Rough figures, taken from calculations and perturbed at random

| crystal | space group | case | functional | remark | result |
|---|---|---|---|---|---|
| ferroelectric orthorhombic hafnium dioxide | - | (v_{O}–Sr_{Hf}) defect complex | approximate DFT-HSE06 | - | association energy (neutral defects, > 0 is attractive) 7.5 eV |
| 4H-silicon carbide | - | (Fᵢ–Fᵢ) defect complex | approximate DFT-HSE06 | - | association energy (neutral defects, > 0 is attractive) 3.77 eV |
| wurtzite GaN | P63mc | As on N's site next to Ge on Ga's site | approximate DFT-HSE06 | - | association energy (As_{N}× + Ge_{Ga}• → (As_{N}–Ge_{Ga})•, > 0 is attractive) -0.07 eV |
| low quartz (silicon dioxide) | - | (Fᵢ–As_{Si}) defect complex | approximate DFT-HSE06 | F_i can rearrange into a lower defect | association energy (EF at midgap, > 0 is attractive) 1.68 eV |
| diamond cubic silicon | - | (Zn_{Si}–Bi_{Si}) defect complex | approximate DFT-HSE06 | - | association energy (Bi_{Si}• + Zn_{Si}′′ → (Bi_{Si}–Zn_{Si})′, > 0 is attractive) 0.76 eV |